Estimates for ideal, clean interfaces

crystal & method & work of separation [J/m²] \\
\hline
Cu$_{2}$CdGeTe$_{4}$(001)/Na$_{3}$OCl(100) junction & estimated r2SCAN+rVV10 & 0.9 \\
FeAl$_{3}$Si$_{2}$(001)/ScS(100) junction & estimated r2SCAN+rVV10 & 1.4 \\